Estimated by a model fitted to DFT

ML-estimated HSE06 run on o-HfO2 (Pca21), complex formed by W incorporated on the Hf sublattice and Sr incorporated on the Hf sublattice (remark: shallow levels aren't counted) finished: transition level above valence band (-5/-6) = 5.67 eV